Neural-network predictions for real and hypothetical materials

1. UNTe(001) (space group P4/nmm): ML-PBEsol WF 5.13 eV
2. RbCuLaTe<sub>3</sub> (space group P-1): ML-r2SCAN+rVV10 estimated E<sub>g</sub> 0.00 eV
3. In<sub>0.875</sub>Ga<sub>0.125</sub>P–In<sub>0.5625</sub>Al<sub>0.25</sub>Ga<sub>0.1875</sub>As heterointerface (substrate: GaSb(001)): ML-HSE06 with spin–orbit coupling (remark: this method failed a lab check) electron barrier from In<sub>0.875</sub>Ga<sub>0.125</sub>P into In<sub>0.5625</sub>Al<sub>0.25</sub>Ga<sub>0.1875</sub>As -0.12 eV
4. a-N<sub>14</sub>Si<sub>86</sub> (2.456 g/cc): ML-r2SCAN+rVV10 (remark: a learned potential made the glass) E-modulus 130 GPa
5. FeBO<sub>3</sub>(010) (space group P2<sub>1</sub>/c): ML-r2SCAN surface energy 0.73 J m-2
6. Ba<sub>2</sub>YTaO<sub>6</sub> (space group C2/m), 300 K: ML-r2SCAN phonon thermal conductivity of the isotopically pure crystal 2.11 W/(m·K)
7. Rb<sub>6</sub>Co<sub>2</sub>O<sub>7</sub> (space group P2<sub>1</sub>/c): ML-r2SCAN+U hole effective mass 28.0 m₀
8. Sb in Cu at 750 K: ML-r2SCAN GB segregation free energy -0.71 eV
9. SrAcGaPtO<sub>6</sub>(211) (space group P4/nmm): ML-r2SCAN IP 5.19 eV
10. CsBaAsS<sub>4</sub>(11-20) (space group P3c1): ML-r2SCAN IP 5.44 eV
11. NaSbS<sub>2</sub> (space group C2/c): ML-r2SCAN, averaged at 300 K, over all directions average hole effective mass 0.35 m₀
12. Ba4Bi2O (space group I4mm), F on O's site, in the growth that favours it most: ML-r2SCAN+rVV10 with HSE06 band edges (remark: further charges may be stable) formation energy with the Fermi level at midgap -0.50 eV